Estimates, from a fitted model

Columns: ML-estimated microhardness [HV]; ML-estimated thermal conductivity [W/(cm K)]; ML-estimated atomic volume [Å³]; ML-estimated Debye temperature [K]; ML-estimated heat of formation [eV per atom]
Rb3Ga2P3 is 243, 0.0208, 29.3, 206, -0.55
Ge2As2Se is 330, 0.0354, 24.0, 239, -0.20
Al2Sb is 227, 0.476, 22.3, 263, -0.06
Ag5ClGe3O12 is 246, 0.0096, 14.12, 224, -0.9
Zn0.1Ni0.9Ta2O6 is 976, 0.0391, 11.26, 470, -2.7
Sr6La2Ti4O17 is 756, 0.0186, 13.64, 467, -3.5
Co0.9907Zn0.0413V3Se6 is 401, 0.0237, 18.47, 265, -0.79
TiMoC2 is 2659, 0.372, 10.17, 827, -0.62
PdCoNiPt is 223, 0.69, 13.06, 314, -0.09
CuSe6N2 is 131, 0.0206, 23.0, 165, 0.29
Ti5P4 is 936, 0.122, 14.76, 546, -1.2
MnAl4FeCoRu (Pm-3m) is 608, 0.148, 12.92, 513, -0.46
CuIn is 296, 0.78, 17.74, 253, -0.07
NiMoC2 is 1567, 0.268, 9.50, 627, -0.05
Sc(IrSi)2 is 1101, 0.226, 15.03, 332, -1.0
BaB4 (P4/mbm) is 2240, 0.200, 12.58, 674, -0.38